| Compound | Symmetry | System | Method | Remark | Result |
|---|---|---|---|---|---|
| TiSb on 6H-SiC(0001) | - | - | ML-r2SCAN with HSE06 band edges | this method failed a lab check | n-type Schottky barrier 0.69 eV |
| Ca2Mg(CO3)3 | No. 159 | - | ML-r²SCAN | without LO-TO splitting | highest optical phonon frequency at Γ 1521 cm-1 |
| Ag2MgSnTe4 | No. 82 | Ag on the Sn site (AgSn) | ML-r2SCAN with HSE06 band edges | further charges may be stable | acceptor level (1-/0) above Ev 0.39 eV |
| AgMg(110)/NaCl(001) interface | - | - | ML-r2SCAN+rVV10 | this method failed a lab check | work of separation (WoS) 0.28 J/m2 |
| Ba0.5Ca0.5Hf0.25Sn0.75O3/LaAl0.25Sc0.75O3 heterostructure on a (001) Y0.5Bi0.5ScO3 substrate | - | - | an ML model of a dielectric-dependent hybrid + spin-orbit coupling | this method failed a lab check | valence band offset of Ba0.5Ca0.5Hf0.25Sn0.75O3 with respect to LaAl0.25Sc0.75O3 -0.80 eV |
| Fe4(PO4)3 | No. 186 | at 300 K | ML-r2SCAN+U | - | κL (isotopically pure) 2.91 W/(m·K) |
| HgZn3Se4 | Pmn21 | Li on Zn's site | ML-r2SCAN+rVV10 with HSE06 band edges | further charges may be stable | acceptor level (1-/0) above Ev 0.05 eV |
| P4/mbm KAlF4(001) on R-3m B6O(01-12) | - | - | ML-r2SCAN+rVV10 | this method failed a lab check | work of interfacial separation 0.21 J/m2 |
| Ti3C2 | No. 62 | - | ML-r²SCAN | - | formation enthalpy -0.84 eV atom⁻¹ |
| Al0.1875Ga0.8125As0.375P0.625/Al0.9375Ga0.0625P heterostructure on a (110) GaAs substrate | - | - | ML-HSE06 + spin-orbit coupling | this method failed a lab check | valence band offset of Al0.1875Ga0.8125As0.375P0.625 with respect to Al0.9375Ga0.0625P 0.59 eV |
| Pa3Nb2NiPt3Se5S4 | No. 164 | - | ML-r2SCAN+rVV10 | without LO-TO splitting | highest optical phonon frequency at Γ 360 cm-1 |
| P-4m2 InGaP2(112) [zincblende (110)] on P-4m2 InGaP2(100) [zincblende (110)] | - | - | ML-r2SCAN+rVV10 | this method failed a lab check | work of interfacial separation 2.01 J/m2 |
| Ca3Pd4Zn4 | No. 71 | - | ML-r²SCAN | - | modulus of rigidity (G) 24.1 GPa |
| NiPtCuZn(331) | No. 216 | - | an ML model of the study of adsorption in HSE06+D4 (starting from r2SCAN's structures) | - | H adsorption energy (HSE06+D4) -0.78 eV |
| Na2Li3CuO4 | C2/m | - | ML-r²SCAN | - | predicted E_gap 1.28 eV |
| As17Sb14Ge8S61 glass | - | - | an ML model of a learned potential | - | mass density ρm 3.23 g/cc |